Estimates for ideal, clean interfaces

[estimated r2SCAN+rVV10] Pm-3m TmMg(100) on Pna21 CdP2(100) (remark: this method failed a lab check: work of separation): work of separation (WoS) = 2.26 J/m²